Neural-network predictions.

When the TiHf5N6(1 0 -1) surface (C2/m, monoclinic) is calculated with ML-RPBE, the RPBE ΔE_ads(*O) is -1.24 eV.

We ran ML-r²SCAN with HSE06 band edges on a Pt-for-Zn substitution (Pt_{Zn}) in BeZn3Se4 (P-43m, cubic) (defect formation energy minimized over growth conditions) (remark: further charges may be stable) and found that its formation energy (EF = Eg/2) is 1.93 eV.

When the Ta (111)/1L-PdSe2 junction is calculated with ML-r²SCAN+rVV10, the unrelaxed W_sep is 6.62 J/m^2.

We ran ML-r²SCAN on Ba3YSb2O9 (Cmc21) and found that its bulk elastic modulus is 117 GPa.

When a neutral Pd vacancy in PdCu14Al (Amm2) (Pd-rich) is calculated with ML-r²SCAN, the E_form is 1.73 eV.

When amorphous La53Zr47 oxide is calculated with ML-r²SCAN with HSE06's shift (remark: a learned potential made the glass; this method failed a lab check), the estimated band gap energy by the Tauc method is 5.20 eV.

We ran ML-r²SCAN+rVV10 on GeS2 (P-3m1) and found that its κL (avg., isotopically pure, 300 K, r2SCAN-BTE) is 10.1 W/m-K.

When SbSiTe4 (P-1) is calculated with ML-r²SCAN+rVV10, the electron effective mass is 0.39 mₑ.

We ran ML-HSE06 + SOC on the In0.4375Ga0.5625As0.5625P0.4375/Al0.8125Ga0.1875As0.625P0.375 heterojunction, pseudomorphic on GaAs(001) (remark: this method failed a lab check) and found that its conduction band discontinuity ΔEc (positive if higher in Al0.8125Ga0.1875As0.625P0.375) is 0.14 eV.

When Ag on top of c-BN (110) is calculated with ML-r²SCAN, the interfacial energy is 3.74 J/m^2.

We ran ML-r²SCAN+rVV10 on amorphous In44Se56 (remark: a learned potential made the glass) and found that its material density is 5.68 g/cc.

We ran ML-r²SCAN with HSE06 band edges on ScP on top of BP (001) (remark: this method failed a lab check) and found that its φBn is 0.99 eV.

We ran ML-HSE06 + SOC on the AlSb0.75As0.25/Mg0.875Hg0.125Se heterojunction, pseudomorphic on GaAs0.375Sb0.625(001) (remark: this method failed a lab check) and found that its valence band discontinuity ΔEv (positive if higher in AlAs0.25Sb0.75) is 1.81 eV.

When C8H15FN6O4Ir (P-1, triclinic) is calculated with ML-r²SCAN+rVV10, the hole eff. mass is 16.7 mₑ.

When KCu(CO3)F (Pmc21) is calculated with ML-GW (G₀W₀@r²SCAN), the estimated energy gap is 3.40 eV.

We ran ML-RPBE on the (10-1) surface of Sr6IrZn (C2/m) and found that its RPBE ΔE_ads(*P) is -1.38 eV.